Estimates, from a fitted model

Columns: ML-estimated bulk modulus [gigapascals]; ML-estimated volume per atom [Å³]; ML-estimated Debye temperature [K]
LaSi2Rh2 | 120 17.4 362
CeBr2 | 21 32 155
Zn0.87Cd0.13O | 130 12.5 390
ZnBAgO3 | 100 11.5 329
Ni4Sb9.92Al2.08 | 80 22 260
TbIn9SbAs6P3 | 62 27 238
Zr0.99Hf0.01B2 | 240 10.2 920
PrGa2Cu | 80 19.4 311
W3CO11 | 73 13.6 332
K1.61Na0.39MgC2O6 | 55 12.2 455
Ni1.92Fe0.08GeO4 | 210 10.0 572
Ni3.04Pt0.88Ta0.068Nb0.012 | 210 12.0 366
Au0.1Pd0.9Te2 | 63 24 207
Tl0.85Ag0.15InTe2.04 | 23 32 145
NiAg2Sb2O7 | 140 12.4 358
KInGa6Te11 | 25 33 171